# Predictions of a model fitted to DFT for real and hypothetical materials

When Pd and Ca on each other's sites in CaF$_{4}$Pd (space group I4/mcm) (charge: 0) is calculated with ML-r2SCAN meta-GGA, the antisite pair formation energy (nearby sites) is 2.1 eV.
When Te and Zn on each other's sites in ZnTe (space group R3m) (charge: 0) is calculated with ML-r2SCAN meta-GGA, the antisite pair formation energy (nearby sites) is 5.5 eV.
When Ti and Nb on each other's sites in Ge$_{2}$Nb$_{2}$Ti (space group P4/mbm) (charge: 0) is calculated with ML-r2SCAN meta-GGA, the antisite pair formation energy (nearby sites) is 0.3 eV.
We ran ML-r2SCAN meta-GGA on Sc and Sr on each other's sites in Sr3ScCu4 (space group P4/mmm) (charge: 0) and found that its antisite pair formation energy (nearby sites) is 0.6 eV.
We ran ML-r2SCAN meta-GGA on Cu and Sn on each other's sites in CuMnSn (space group F$\bar{4}$3m) (charge: 0) and found that its antisite pair formation energy (nearby sites) is 1.6 eV.
We ran ML-r2SCAN meta-GGA on Cu and Hf on each other's sites in Cu$_{4}$HfPd (space group F$\bar{4}$3m) (charge: 0) and found that its antisite pair formation energy (nearby sites) is 1.5 eV.
When Ho and Ga on each other's sites in Ga$_{12}$Ho$_{4}$Pd (space group Im$\bar{3}$m) (charge: 0) is calculated with ML-r2SCAN meta-GGA, the antisite pair formation energy (nearby sites) is 2.7 eV.
When Ga and Sb on each other's sites in GaGe3SbAs3 (space group C2/m) (charge: 0) is calculated with ML-r²SCAN+rVV10, the antisite pair formation energy (nearby sites) is 0.8 eV.
When Fe and Si on each other's sites in FeSiY (space group P4/nmm) (charge: 0) is calculated with ML-r2SCAN meta-GGA, the antisite pair formation energy (nearby sites) is 2.4 eV.
We ran ML-r2SCAN meta-GGA on Cd and Ti on each other's sites in Cd$_{3}$O$_{7}$Ti$_{2}$ (space group P321) (charge: 0) and found that its antisite pair formation energy (nearby sites) is 1.3 eV.
We ran ML-r2SCAN meta-GGA on Nb and Sr on each other's sites in Cs3Sr2Nb4O14 (space group I4/mmm) (charge: 0) and found that its antisite pair formation energy (nearby sites) is 3.6 eV.
We ran ML-r2SCAN meta-GGA on Sn and Ti on each other's sites in Hf$_{3}$SnTi$_{2}$ (space group Cmmm) (charge: 0) and found that its antisite pair formation energy (nearby sites) is 0.7 eV.
We ran ML-r2SCAN meta-GGA on S and W on each other's sites in O$_{12}$Rb$_{2}$SW$_{3}$ (space group P31c) (charge: 0) and found that its antisite pair formation energy (nearby sites) is 2.5 eV.
We ran ML-r2SCAN meta-GGA on Ag and Au on each other's sites in Ca2AgAuSb2 (space group Pm) (charge: 0) and found that its antisite pair formation energy (nearby sites) is 0.2 eV.
We ran ML-r²SCAN+rVV10 on Ag and Zn on each other's sites in AgGaTe$_{4}$Zn$_{2}$ (space group I$\bar{4}$2m) (charge: 0) and found that its antisite pair formation energy (nearby sites) is 0.2 eV.
When In and Ti on each other's sites in In$_{3}$Ti$_{4}$ (space group P6/mmm) (charge: 0) is calculated with ML-r2SCAN meta-GGA, the antisite pair formation energy (nearby sites) is 1.7 eV.
When In and Zr on each other's sites in Zr4In2N (space group I41/amd) (charge: 0) is calculated with ML-r2SCAN meta-GGA, the antisite pair formation energy (nearby sites) is 2.3 eV.
We ran ML-r²SCAN+rVV10 on Bi and Ge on each other's sites in Bi$_{4}$GeSe$_{7}$ (space group P$\bar{3}$m1) (charge: 0) and found that its antisite pair formation energy (nearby sites) is 0.0 eV.
When Ca and Ge on each other's sites in Ca$_{3}$GeO (space group Pnma) (charge: 0) is calculated with ML-r2SCAN meta-GGA, the antisite pair formation energy (nearby sites) is 8.2 eV.
We ran ML-r2SCAN meta-GGA on Nb and Sn on each other's sites in CNb$_{2}$Sn$_{2}$ (space group R$\bar{3}$m) (charge: 0) and found that its antisite pair formation energy (nearby sites) is 3.7 eV.
We ran ML-r2SCAN meta-GGA on Rb and Cs on each other's sites in ordered Cs$_{0.5}$Rb$_{1.5}$O (space group Pn$\bar{3}$m) (charge: 0) and found that its antisite pair formation energy (nearby sites) is 0.2 eV.
When V and P on each other's sites in P$_{3}$SThV$_{2}$ (space group Fm$\bar{3}$m) (charge: 0) is calculated with ML-r²SCAN+rVV10, the antisite pair formation energy (nearby sites) is 3.5 eV.
When Y and Mo on each other's sites in Mo$_{2}$O$_{7}$Y$_{2}$ pyrochlore (charge: 0) is calculated with ML-r²SCAN+U, the antisite pair formation energy (nearby sites) is 2.2 eV.
We ran ML-r2SCAN meta-GGA on Ge and V on each other's sites in Ge$_{3}$V$_{5}$ (space group I4/mcm) (charge: 0) and found that its antisite pair formation energy (nearby sites) is 2.9 eV.